Surrogate-model predictions for known or invented materials (not first-principles results)

At the ML-r2SCAN level, AuGa3O6 (No. 127) shows a net spin moment of 0.00 μ_B/atom.

According to ML-r2SCAN+rVV10 and r2SCAN, Na2ZnCl4 (Pnma) has a binding energy of the electron polaron of 89 meV.

According to ML-r2SCAN+U and HSE06, TaP2O7 (C2/c) has an intensity of the strongest IR band of 2275 km/mol.

At the ML-DD-r2SCANH with spin-orbit coupling level, Hf3Si2Sn4Te12S6 (No. 2) shows an offset of the lowest direct gap above the band gap computed with DD-r²SCANH of 0.11 eV.

At the ML-r2SCAN level, Mn2IrB5 (No. 164) shows an absolute spin polarisation at the Fermi level of 1 %.

According to ML-r2SCAN with HSE06's shift, a-Zr0.49Bi0.25Nb0.19Ba0.07O1.9 (remark: a learned potential made the glass; this method failed a lab check) has a refractive index n at λ = 633 nm of 2.22.

According to ML-r2SCAN+rVV10, RbUO3Br (P21/m) has a density of 5.6 g/cc.

At the ML-r2SCAN level, FePt4Ag (No. 123) shows a maximum ρλ over the transport axes of 23 ×10⁻¹⁶ Ω m².

According to ML-r2SCAN, YGaNiAg2 (No. 129) has an elastic stiffness constant C12 of 81 GPa.

According to ML-r2SCAN, HfGe (No. 198) has a color coordinate L* of 74.

According to ML-r2SCAN with HSE06 band edges, O incorporated on the P sublattice (OP) in ZnP2 (zinc diphosphide) (No. 15) (in the growth environment that most promotes this defect) (remark: further charges may be stable) has a formation energy in the 0 charge state with the Fermi level at the valence band maximum of 2.3 eV.

At the ML-HSE06 level, Ca2MgH2S2 (Pnma) shows a net spin moment of 0.00 μ_B/atom.